ML estimates for materials that may not exist (not first-principles results):

Crystal; Space group; Method; Bulk modulus [GPa]
LaPd2Co2; I4/mmm; ML-r2SCAN; 115
Ho6Hf5Mg3GeO24; P2_1/c; ML-r2SCAN; 176
ScZn30Sn3Mo4; I-4; ML-r2SCAN; 104
Pt4ZnAl3; Fm-3m; ML-r2SCAN; 200
LiIn3TeSe2S4; P-4m2; ML-r2SCAN; 37.4
Pt4SrIn5; P4/mmm; ML-r2SCAN; 99
Tm6CoBi2; P-62m; ML-r2SCAN+rVV10; 65
AuIn2Bi; R-3m; ML-r2SCAN+D4; 61
Hf22H20N2O3; P1; ML-r2SCAN+rVV10; 158
monazite neodymium vanadate; -; ML-r2SCAN; 113
Ca2AlO2(BO3); Ima2; ML-r2SCAN; 138
Al4Si3O12; P-1; ML-r2SCAN; 219
Sc2PdAl; Fm-3m; ML-r2SCAN; 99
HfPd9Sb2; Cccm; ML-r2SCAN; 162
CuIn3Se5; P1; ML-r2SCAN; 34.4
ScSi64; Pna21; ML-r2SCAN; 91